ML estimates for real and hypothetical materials (not simulated directly):

Ac₆TaO₁₂ in R-3
functional: ML-DFT-r2SCAN
remark: without LO-TO splitting
ω_max(Γ): 634 cm⁻¹

Li₃AuS₃ in R-3
functional: ML-DFT-r2SCAN
remark: without LO-TO splitting
ω_max(Γ): 403 cm⁻¹

FeAl₂Se₄ in I-4
functional: ML-r²SCAN+rVV10
remark: without LO-TO splitting
ω_max(Γ): 377 cm⁻¹

PbCa₂Ti₄O₁₂ in I4/mmm
functional: ML-DFT-HSE06
remark: without LO-TO splitting
ω_max(Γ): 845 cm⁻¹

Cr(SeO3)Cl in P-1
functional: ML-r²SCAN+U
remark: without LO-TO splitting
ω_max(Γ): 855 cm⁻¹

Cs3Bi2O7Br in P4/nbm
functional: ML-DFT-r2SCAN
remark: without LO-TO splitting
ω_max(Γ): 780 cm⁻¹

SrTi₄(AsO₄)₆ in R-3
functional: ML-DFT-r2SCAN
remark: without LO-TO splitting
ω_max(Γ): 1016 cm⁻¹

KTlTc₂O₈ in P1
functional: ML-DFT-r2SCAN
remark: without LO-TO splitting
ω_max(Γ): 985 cm⁻¹

Ba₆Al₇Ir₂O₂₂ in I4/mmm
functional: ML-DFT-r2SCAN
remark: without LO-TO splitting
ω_max(Γ): 845 cm⁻¹

HfTi₃Fe₁₂ in Cm
functional: ML-r²SCAN+rVV10
remark: without LO-TO splitting
ω_max(Γ): 355 cm⁻¹

Na₂CaThF₈ in I-4m2
functional: ML-DFT-r2SCAN
remark: without LO-TO splitting
ω_max(Γ): 463 cm⁻¹

Ti₃Mn₄Si₆ in I4/mmm
functional: ML-DFT-r2SCAN
remark: without LO-TO splitting
ω_max(Γ): 486 cm⁻¹

AgSnF₄ in P2₁/c
functional: ML-DFT-r2SCAN
remark: without LO-TO splitting
ω_max(Γ): 529 cm⁻¹

La₂Hf₈O₁₉ in P31m
functional: ML-DFT-r2SCAN
remark: without LO-TO splitting
ω_max(Γ): 745 cm⁻¹

CaTi₂SnO₆ in Amm2
functional: ML-DFT-r2SCAN
remark: without LO-TO splitting
ω_max(Γ): 817 cm⁻¹

BaAl₂Cl₈ in P2/c
functional: ML-r²SCAN+rVV10
remark: without LO-TO splitting
ω_max(Γ): 541 cm⁻¹